Surrogate-model predictions

Pt(001) on NbB(010) (CrB structure); ML-estimated r2SCAN+rVV10 (remark: this method has passed no lab check, and failed one on pairs that react); work of separation (WoS) 5.64 J m-2
cubic ThN(100)/cubic Fe4N(100); ML-estimated r2SCAN+rVV10; work of interfacial separation 3.26 J m-2
cubic CoGa(110)/L-Mg2NF(001); ML-estimated r2SCAN+rVV10 (remark: this method failed a lab check: work of separation); work of interfacial separation 1.23 J m-2
Fm-3m LaTe(100) on I4/mmm Ba4Sb2O(001); ML-estimated r2SCAN+rVV10 (remark: this method failed a lab check: work of separation); work of interfacial separation 0.52 J m-2
MgCu2-type YPt2(110)/orthorhombic CaTiO3(100); ML-estimated r2SCAN+rVV10 (remark: this method failed a lab check: work of separation); work of interfacial separation 1.89 J m-2
cubic SrMg(110)/cubic LuRh2(110); ML-estimated r2SCAN+rVV10; work of interfacial separation 2.67 J m-2
cubic ZrOS(100)/cubic GaAs(110); ML-estimated r2SCAN+rVV10; work of interfacial separation 0.94 J m-2
tetragonal CuAu(001)/hexagonal Ti(0001); ML-estimated r2SCAN+rVV10; work of interfacial separation 4.03 J m-2
R-3m NiCl2(0001) on C2/m MgV2O6(001); ML-estimated r2SCAN+rVV10; work of interfacial separation 0.21 J m-2
rock-salt ThGe(100)/tetragonal Hf2Ge(101); ML-estimated r2SCAN+rVV10; work of interfacial separation 2.34 J m-2
tetragonal VNi3(001)/cubic TmAu(111); ML-estimated r2SCAN+rVV10; work of interfacial separation 3.34 J m-2
D8m W5Si3(100)/orthorhombic Sr2Ge(100); ML-estimated r2SCAN+rVV10 (remark: this method failed a lab check: work of separation); work of interfacial separation 2.07 J m-2
Im-3m Mo(110) on R-3m NaHoS2(10-14); ML-estimated r2SCAN+rVV10 (remark: this method failed a lab check: work of separation); work of interfacial separation 1.64 J m-2
face-centered cubic Pt(100)/trigonal SrMg2Bi2(10-11); ML-estimated r2SCAN+rVV10 (remark: this method failed a lab check: work of separation); work of interfacial separation 2.54 J m-2
trigonal Ti2O(10-10)/trigonal SrMg2Sb2(10-11); ML-estimated r2SCAN+rVV10 (remark: this method failed a lab check: work of separation); work of interfacial separation 1.73 J m-2
trigonal Sb2Te(0001)/cubic K2O(111); ML-estimated r2SCAN+rVV10 (remark: this method failed a lab check: work of separation); work of interfacial separation 0.43 J m-2